Calculated results with some random noise added

Within approximate HSE06, a single Cu interstitial next to C occupying one O site in alpha-Al2O3 (space group R-3c) (remark: C_O–Cu_i(+8) may not be converged; C_O–Cu_i(+7) may not be converged; the host may rearrange around C_O–Cu_i(+7); a level of C_O–Cu_i may be missing) is found to have a transition level for +8/+7 relative to the VBM of 0.09 eV.